Predictions of a model fitted to DFT for real and hypothetical materials (not simulated directly)

ML-r²SCAN run on Rb3KBe2F8 in R3 finished: bandgap calculated with spin–orbit coupling (SOC) = 7.42 eV
ML-r²SCAN run on Pd2PtAg9 in P4/mmm finished: bandgap calculated with spin–orbit coupling (SOC) = 0.00 eV
ML-r²SCAN run on Mo4GeC2 in Cmcm finished: bandgap calculated with spin–orbit coupling (SOC) = 0.00 eV
ML-HSE06 run on Hg2OBr2 in P21 finished: bandgap calculated with spin–orbit coupling (SOC) = 2.30 eV
ML-HSE06 run on MgSiO3 (magnesium metasilicate) in Pnma finished: bandgap calculated with spin–orbit coupling (SOC) = 7.66 eV
ML-r²SCAN run on MnAu3Al in Cmcm finished: bandgap calculated with spin–orbit coupling (SOC) = 0.00 eV
ML-r2SCAN+rVV10 run on Ba6Al2In3Rh in C2/m finished: bandgap calculated with spin–orbit coupling (SOC) = 0.00 eV
ML-r²SCAN run on CaHf2As3 in P-3m1 finished: bandgap calculated with spin–orbit coupling (SOC) = 0.00 eV
ML-HSE06+D3 run on CsYTi2O6 in P4/mmm finished: bandgap calculated with spin–orbit coupling (SOC) = 3.56 eV
ML-HSE06 run on Mg2ZnMoO6 in P21/c finished: bandgap calculated with spin–orbit coupling (SOC) = 3.38 eV
ML-r²SCAN run on Ge3IrPtCuIn3 in P-6 finished: bandgap calculated with spin–orbit coupling (SOC) = 0.00 eV
ML-HSE06 run on Cu6NiMoS8 in F-43m finished: bandgap calculated with spin–orbit coupling (SOC) = 0.32 eV